- amorphous Zr50Ge50 oxide: ML-r²SCAN (remark: a learned potential made the glass) ε$_{s}$ 13.9
- glassy C$_{30}$N$_{11}$Se$_{37}$H$_{22}$ (density 2.603 g/cm³): ML-r²SCAN (remark: a learned potential made the glass) ε$_{s}$ 9.5
- amorphous Hf58Si22Y13Ti7 oxide: ML-r²SCAN (remark: a learned potential made the glass) ε$_{s}$ 15.1
- amorphous Ge21Si4Se75: ML-r²SCAN (remark: a learned potential made the glass) ε$_{s}$ 7.42